Estimates for ideal, clean interfaces

We ran estimated r2SCAN+rVV10 on a film of MgF2(110) (P4_2/mnm) on CaBr2(010) (Pnnm) and found that its work of separation per unit area is 0.85 J m⁻².
When I-42d CuPN2(101) on P63/mmc SrCuAs(10-10) is calculated with estimated r2SCAN+rVV10, the work of separation per unit area is 2.36 J m⁻².
We ran estimated r2SCAN+rVV10 on a film of CaMg2As2(0001) (P-3m1) on BaF2(111) (Fm-3m) and found that its work of separation per unit area is 1.2 J m⁻².
We ran estimated r2SCAN+rVV10 on a film of Al(110) (Fm-3m) on CrO2(101) (P4_2/mnm) and found that its work of separation per unit area is 2.61 J m⁻².
When a film of CoPt(001) (P4/mmm) on InPO4(010) (Cmcm) is calculated with estimated r2SCAN+rVV10 (remark: this method failed a lab check: work of separation), the work of separation per unit area is 1.49 J m⁻².
We ran estimated r2SCAN+rVV10 on a film of Nb3Au(100) (Pm-3n) on ZrSi2(010) (Cmcm) and found that its work of separation per unit area is 4.81 J m⁻².
When a film of MgTiO3(0001) (R-3) on ScAlO3(110) (Pnma) is calculated with estimated r2SCAN+rVV10, the work of separation per unit area is 2.21 J m⁻².
When a film of NbSe2(0001) (P6_3/mmc) on InBi(001) (P4/nmm) is calculated with estimated r2SCAN+rVV10, the work of separation per unit area is 0.41 J m⁻².
When a film of Fe(100) (Im-3m) on InGaO3(0001) (P6_3/mmc) is calculated with estimated r2SCAN+rVV10 (remark: this method failed a lab check: work of separation), the work of separation per unit area is 1.87 J m⁻².
When I41/amd WB(112) on I4/mcm W2B(101) is calculated with estimated r2SCAN+rVV10, the work of separation per unit area is 5.54 J m⁻².
When I4/mcm Nb5Si3(100) on Pm-3m Sr3SnO(100) is calculated with estimated r2SCAN+rVV10, the work of separation per unit area is 2.07 J m⁻².
When a film of ZrAl3(001) (I4/mmm) on V3Si(100) (Pm-3n) is calculated with estimated r2SCAN+rVV10, the work of separation per unit area is 3.5 J m⁻².
When a film of CoSn(10-10) (P6/mmm) on KDyS2(0001) (R-3m) is calculated with estimated r2SCAN+rVV10 (remark: this method failed a lab check: work of separation), the work of separation per unit area is 0.32 J m⁻².
We ran estimated r2SCAN+rVV10 on a film of Cu(100) (Fm-3m) on Sr2Sn(100) (Pnma) (remark: this method failed a lab check: work of separation) and found that its work of separation per unit area is 1.38 J m⁻².
When a film of NbSi2(10-10) (P6_222) on Co(0001) (P6_3/mmc) is calculated with estimated r2SCAN+rVV10, the work of separation per unit area is 4.06 J m⁻².
When a film of NbAu2(10-10) (P6/mmm) on TiO2(112) (I4_1/amd) is calculated with estimated r2SCAN+rVV10 (remark: this method failed a lab check: work of separation), the work of separation per unit area is 2.39 J m⁻².
When a film of ZrTe3(001) (P2_1/m) on La(0001) (P6_3/mmc) is calculated with estimated r2SCAN+rVV10, the work of separation per unit area is 2.01 J m⁻².
When RuAl(110) on LaOBr(001) (matlockite structure) is calculated with estimated r2SCAN+rVV10 (remark: this method failed a lab check: a work of adhesion's change between two substrates), the interface separation energy is 0.48 J m⁻².
We ran estimated r2SCAN+rVV10 on a film of Ba4As2O(001) (I4/mmm) on Y2Si2O7(110) (C2/m) and found that its work of separation per unit area is 0.85 J m⁻².
When I4/mcm Co2B(110) on C2/c Ta2O5(110) is calculated with estimated r2SCAN+rVV10 (remark: this method failed a lab check: work of separation), the work of separation per unit area is 1.67 J m⁻².
We ran estimated r2SCAN+rVV10 on a film of TiSi2(010) (Fddd) on AuSn(0001) (P6_3/mmc) and found that its work of separation per unit area is 2.48 J m⁻².
We ran estimated r2SCAN+rVV10 on a film of MoTe2(001) (P2_1/m) on Y5Si3(10-10) (P6_3/mcm) and found that its work of separation per unit area is 1.56 J m⁻².
When Nb(110) on Si2N2O(110) (sinoite structure) is calculated with estimated r2SCAN+rVV10 (remark: this method failed its lab check), the interface separation energy is 2.56 J m⁻².
We ran estimated r2SCAN+rVV10 on a film of Cu(111) (Fm-3m) on MoTe2(001) (P2_1/m) and found that its work of separation per unit area is 1.16 J m⁻².
When a film of V3Ge(100) (Pm-3n) on FeF2(001) (P4_2/mnm) is calculated with estimated r2SCAN+rVV10 (remark: this method failed a lab check: work of separation), the work of separation per unit area is 2.39 J m⁻².
When CoAl(110) in contact with OsB2(210) (ruthenium diboride structure) is calculated with estimated r2SCAN+rVV10 (remark: this method has passed no lab check, and failed one on pairs that react), the interface separation energy is 3.57 J m⁻².
When Ir(111) in contact with Ta-terminated Ta2N(0001) (ε-Fe2N structure) is calculated with estimated r2SCAN+rVV10 (remark: this method has passed no lab check, and failed one on pairs that react), the interface separation energy is 6.78 J m⁻².
When a film of Sr3SiO(100) (Pnma) on HfO2(110) (Fm-3m) is calculated with estimated r2SCAN+rVV10, the work of separation per unit area is 1.09 J m⁻².
We ran estimated r2SCAN+rVV10 on I-4 Ni3P(110) on Fm-3m NaI(100) (remark: this method failed a lab check: work of separation) and found that its work of separation per unit area is 0.52 J m⁻².
When a film of BAs(111)B (F-43m) on CrGeTe3(0001) (R-3) is calculated with estimated r2SCAN+rVV10, the work of separation per unit area is 0.42 J m⁻².
We ran estimated r2SCAN+rVV10 on a film of NdPO4(001) (P2_1/c) on Ag2GeS3(100) (Cmc2_1) and found that its work of separation per unit area is 0.38 J m⁻².
When a film of Co(100) (Fm-3m) on Li2ZrF6(10-11) (P-31m) is calculated with estimated r2SCAN+rVV10 (remark: this method failed a lab check: work of separation), the work of separation per unit area is 0.23 J m⁻².